# Predictions of a model fitted to DFT for known or invented materials (not simulated directly)

SiMgOx glass (Si:Mg = 56:44) was studied in ML-r²SCAN (remark: a learned potential made the glass), where its E_form equals -2.92 eV/atom.
Ge–Sb–Te glass (35 at.% Ge, 10 at.% Sb and 55 at.% Te) was studied in ML-r2SCAN+D3 (remark: a learned potential made the glass), where its E_form equals 0.04 eV/atom.
As–Sb–Se–S glass (28 at.% As, 7 at.% Sb, 60 at.% Se and 5 at.% S) was studied in ML-r2SCAN+D3 (remark: a learned potential made the glass), where its E_form equals -0.04 eV/atom.
Within ML-r²SCAN, Si-Mg-O-N glass (cation ratio Si:Mg = 85:15, N/(N+O) = 0.16) (remark: a learned potential made the glass) is found to have an E_form of -2.56 eV/atom.